Machine-learned estimates follow: all values approximate what the named method would give, and none is a calculation or measurement. Some random noise has been added.

The relaxed separation energy per unit area that ML-r2SCAN assigns to an interface holding 1.00 ML of Cl between Au(111) and Sc2O3(110) (bixbyite structure) (remark: not checked against measurements) is 0.7 J/m2.
For reference, the ML-r2SCAN+rVV10 relaxed adhesion energy (work per area to split the interface, minimized over which surface keeps the impurity) for the interface between Ga(010) and rutile-type MgF2(100) containing 1.4e15 atoms/cm² of H (remark: this method failed a lab check: a work of adhesion's change between two substrates) is about 0.31 J/m².
The ML-r2SCAN+rVV10 value of the relaxed work of separation (cost per unit area of detaching the film, with the impurity on the more favourable face) for the interface between Rh(001) and Ti2N(111) (anti-rutile structure) containing 9.3 atoms of C per square nanometre (remark: this method has passed no lab check, and failed one on pairs that react) is 3.7 J/m2.
If ML-r2SCAN is used for the interface between Sn(100) and V-ended V2AlC(0001) (211 MAX structure) containing 7.0e14 atoms/cm² of Mn (remark: not checked against measurements), the resulting relaxed work of separation (impurity left on the energetically preferred surface) is 3.3 J/m².
